Within ML-r²SCAN, Ta9NbO25 [I-4, No. 82] is found to have a shear modulus of elasticity of 74 GPa.

Within ML-r²SCAN+rVV10, a-Ga32Si11.8O25.3N30.9 (remark: a learned potential made the glass) is found to have a formation energy E_f of -1.4 eV/atom.

AgTc [P4/nmm] was studied in ML-r²SCAN+rVV10, from the Fermi surface, where its directionally averaged Drude plasma energy equals 5.2 eV.

a ZrVSi contact on BP(001) was studied in ML-r²SCAN, where its interfacial energy equals 0.8 J m⁻².